LaTcSbO6 in P312; ML-HSE06; linear birefringence: 0.160
tetragonal Ca3In2Ga3Cu7F in #99; ML-r2SCAN; optical reflectivity R at 550 nm: 62.7 %
Fm-3m NbC(100) on P21/m Ir4Si5(001); ML-r2SCAN+rVV10; contact potential across the interface: -0.82 eV
Zn2Sb in I4/mmm; ML-r2SCAN+rVV10; vibrational free energy F_vib at T = 1000 K: -517 meV atom⁻¹
orthorhombic C5H4CoN3O in #62; ML-r2SCAN+rVV10 shifted to the HSE06 gap; birefringence Δn at long wavelengths: 0.243
hexagonal Ti6PtSe2 in #189; ML-r2SCAN; ratio of bulk modulus to shear modulus: 2.05
monoclinic AcWYO6 in #4; ML-r2SCAN; k²_max (thickness-shear mode): 2.3 %
Ag3AsS3 (11-20) grown on GaP (110); ML-r2SCAN+rVV10; shortest interatomic distance across the interface: 2.28 angstrom